| Crystal | Space group | System | Method | Remark | Result |
|---|---|---|---|---|---|
| a-SiC$_{0.724}$ (mass density 2.670 g cm⁻³) | - | - | ML-DFT-r2SCAN | a learned potential made the glass | static dielectric constant 15.2 |
| BaGd$_2$PdO$_5$ (1 0 1) | P4/mbm, No. 127 | from the bulk band edges | ML-DFT-r2SCAN | - | ionization energy 4.28 eV |
| Ca$_3$Mg$_2$Ti$_3$Ge$_2$N$_{10}$ | P2/c, No. 13 | - | ML-DFT-r2SCAN | - | shear modulus 95 GPa |
| Be | P63/mmc | dilute B solute on Be's site | ML-r2SCAN+rVV10 | - | heat of solution from its element 0.42 eV |
| film of P$\bar{3}$m1 ZrS$_2$ (0001) on R$\bar{3}$ SbI$_3$ (0001) | - | - | ML-r2SCAN+rVV10 with HSE06 band edges | - | valence offset (film less substrate) -0.64 eV |
| NiPd3Zn4 | I4/mmm | (112) surface | ML-RPBE | - | adsorption energy of C by RPBE 3.33 eV |
| Rb$_2$ZnF$_4$ | I4/mmm, No. 139 | - | ML-DFT-r2SCAN | - | mean electron mass 0.51 m_e |
| CdAg$_7$I$_2$Cl$_7$ | P2$_1$, No. 4 | - | ML-DFT-r2SCAN | - | electronic permittivity by r2SCAN 4.17 |
| SiC (110) (zinc blende type) with a Hf (0001) overlayer | - | - | ML-r2SCAN+rVV10 with HSE06 band edges | - | electron barrier 0.51 eV |
| a-InSe (atomic ratio In:Se = 26:74) | - | - | ML-r2SCAN+rVV10 | a learned potential made the glass | Young's modulus 24.4 GPa |
| a-Al–Zn–O–N (25.9 at.% Al, 18.7 at.% Zn, 50.9 at.% O and 4.4 at.% N) | - | - | ML-r2SCAN+rVV10 | a learned potential made the glass | density 3.95 g/cm³ |
| LiPaCSe | R$\bar{3}$m, No. 166 | - | ML-G0W0 with spin-orbit coupling | - | estimated band gap 1.15 eV |